Machine-learning estimates for possibly hypothetical materials (not first-principles results).

With ML-r2SCAN, we obtain for CuRe on amorphous HfO2 (remark: a learned potential made the glass) a unrelaxed work of separation of 1.57 J/m².

Calculations on Ga4GeSb2S (I-42m) with ML-r2SCAN yield a mean lattice thermal conductivity with one isotope of each element at 300 K by the Boltzmann equation in r2SCAN of 8.7 W/(m K).

Calculations on bilayer CsHg5Cl11 with ML-r²SCAN+rVV10 (remark: this method failed a lab check) yield a work of separation of 0.375 J/m².

Calculations on non-crystalline Al0.53Si0.32Ti0.15O1.56N0.12 with an ML model of a learned potential yield a density of 2.81 g/cm³.

Calculations on BaCuS3(021) (P21) with ML-r²SCAN+rVV10 yield a work function of 4.54 eV.

With ML-r2SCAN, we obtain for KAu3In4 (P4/mmm) a formation energy of -0.33 eV/atom.

With ML-r2SCAN, we obtain for KRbZrO3 (C2/c) a static dielectric constant of 10.6.

Calculations on ordered Rb0.5K0.5LaBi (R-3m) with ML-r²SCAN+rVV10 yield an estimated band gap of 0.00 eV.

With ML-r²SCAN+rVV10, we obtain for Pd(111) on HfSiO4(100) (zircon structure) (remark: this method failed a lab check) a work of separation of 1.01 J/m².

Calculations on Ti4Nb2ZnSb(112) (Pmmm) with an ML model of the study of adsorption in HSE06+D4 (starting from r²SCAN's structures) yield an adsorption energy of CO by HSE06+D4 of -3.44 eV.

Calculations on monolayer h-BN on Mg(0001) with ML-r²SCAN+rVV10 yield a unrelaxed work of separation of 0.19 J/m².

With ML-r2SCAN, we obtain for non-crystalline Te60Ge31Ga9 (remark: a learned potential made the glass) a static dielectric constant of 24.9.

Calculations on the cubic LiCl(100)/cubic MgSe(100) heterojunction with ML-r²SCAN+rVV10 with HSE06 band edges yield a valence offset (film less substrate) of -3.06 eV.

With ML-r²SCAN+rVV10, we obtain for a neutral Se vacancy in La7Tl7CuAgSe15 (C2/m) (Se-rich chemical potentials) a formation energy of 2.58 eV.

With ML-r2SCAN, we obtain for Ti3Mo2Ge3 (Amm2) an estimated band gap of 0.00 eV.

Calculations on the (101) surface of La5In2 (C2/c) with ML-r2SCAN yield a work function of 3.08 eV.